Estimates for ideal, clean interfaces

rhombohedral Ga$_{2}$O$_{3}$(0001) covered by stannite Cu$_{2}$CdGeTe$_{4}$(001); ML-predicted r2SCAN+rVV10; work of interfacial separation: 0.57 J m⁻²
tetragonal Ni$_{3}$P(110) covered by cubic NdSe(100); ML-predicted r2SCAN+rVV10; work of interfacial separation: 2.05 J m⁻²
hexagonal WC(10-10) covered by L12 ScRh$_{3}$(111); ML-predicted r2SCAN+rVV10; work of interfacial separation: 4.8 J m⁻²
chalcopyrite CaGeN$_{2}$(100) covered by rhombohedral NaNO$_{3}$(10-14); ML-predicted r2SCAN+rVV10; work of interfacial separation: 0.77 J m⁻²
orthorhombic Zr$_{2}$Se(100) covered by tetragonal NbAs(103); ML-predicted r2SCAN+rVV10; work of interfacial separation: 2.11 J m⁻²
D022 NbGa$_{3}$(101) covered by hexagonal Ho(0001); ML-predicted r2SCAN+rVV10; work of interfacial separation: 3.21 J m⁻²
Fm-3m Au(100) on Fm-3m PtIn2(111); ML-predicted r2SCAN+rVV10; work of interfacial separation: 1.97 J m⁻²
orthorhombic Ag$_{2}$BaSnS$_{4}$(001) covered by monoclinic LuNbO$_{4}$(010); ML-predicted r2SCAN+rVV10; work of interfacial separation: 0.47 J m⁻²
hexagonal Al$_{5}$C$_{3}$N(0001) covered by cubic SrPd$_{2}$(100); ML-predicted r2SCAN+rVV10 (remark: this method failed a lab check: work of separation); work of interfacial separation: 1.73 J m⁻²
Ag(111)/NaTaO$_{3}$(001) (orthorhombic perovskite type); ML-predicted r2SCAN+rVV10 (remark: this method failed a lab check: a work of adhesion's change between two substrates); work of separation (WoS): 0.63 J m⁻²
AlB2-type ThNi$_{2}$(0001) covered by hexagonal Co(10-10); ML-predicted r2SCAN+rVV10; work of interfacial separation: 3.97 J m⁻²
Cmmm Ta5B6(111) on Pnnm PtGe2(110); ML-predicted r2SCAN+rVV10; work of interfacial separation: 2.79 J m⁻²